Predictions of a model fitted to DFT for real and hypothetical materials (not calculations):

ML-r²SCAN run on Au1 Os1 Y1 [Imma] finished: bulk modulus = 166 GPa
ML-PBEsol run on Cd1 Pd1 Y4 [Cmcm] finished: bulk modulus = 58 GPa